{"compound": "rubidium americium oxide (RbAmO2)", "space_group": "R-3m", "system": "(0001) surface", "method": "ML-DFT-r2SCAN", "ionization energy [eV]": 1.2}
{"compound": "ordered Al1.5Ga0.5O3", "space_group": "Ia-3", "system": "(111) surface", "method": "ML-DFT-r2SCAN", "ionization energy [eV]": 7.0}